Compound; Functional; Ideal work of separation (unrelaxed) [J/m²]
single-layer ZrS2/V(110) interface; ML-r2SCAN+rVV10; 3.41